Estimates, from a fitted model

# ML-estimated E_g [eV]; ML-estimated formation enthalpy per atom [eV atom⁻¹]; ML-estimated melting point [kelvin]
Ba1.94Ca0.06NiWO6 is 3.2, -2.6, 2200
Tb$_{1.9}$La$_{0.1}$Ti$_2$O$_7$ is 3.5, -3.7, 2100
Ta$_{0.9}$Ti$_{0.1}$IrGe is 1.4, -0.59, 2000
SbSeBr$_{0.4}$Cl$_{0.6}$ is 1.9, -0.51, 670
Ba$_2$Fe$_2$B$_4$S$_{10}$ is 2.0, -1.1, 1300
Cs$_{0.5}$Na$_{0.5}$AsSe$_2$ is 1.8, -0.64, 710
K$_3$Ba$_{2.6}$Ca$_{0.4}$GaAs$_4$ is 1.0, -0.9, 1300
Ba0.9Mn0.1Au2S2 is 2.3, -0.9, 1200
LiF0.25H0.75 is 5.9, -1.1, 870
SrAg$_2$SnSe$_4$ (I222) is 1.3, -0.77, 1100
HfSiTe$_4$ (Cmc2$_1$) is 0.8, -0.58, 1200
GaPH9Ge3Cl3 is 4.6, -0.32, 340
K$_3$Sm$_3$Si$_2$Sn$_3$S$_{16}$ is 2.5, -1.3, 1200
In$_3$AsSe$_3$ is 1.3, -0.57, 1200
Na$_2$NiC$_4$N$_4$ is 3.2, -0.06, 630
BaAlAuO$_3$F$_2$ is 2.7, -2.6, 1300
OsAs$_{1.6}$O$_{2.4}$ is 1.7, -1.0, 1100
Hf$_{0.98}$Co$_{0.02}$Se$_2$ is 1.2, -1.5, 1700
RbSmGe$_{0.9}$Si$_{0.1}$Se$_4$ is 2.2, -1.3, 1200
K$_4$W$_2$Cl$_{10}$O$_{0.9}$S$_{0.1}$ (I4/mmm) is 1.5, -1.7, 750
Bi$_2$SSe$_2$ is 0.40, -0.32, 980
Ga0.97Hg0.03Sb0.9Te0.1 is 0.68, -0.22, 930
Na2Cd2S3 is 2.7, -1.0, 1200
BaMnRh$_4$O$_8$ is 1.4, -1.5, 1700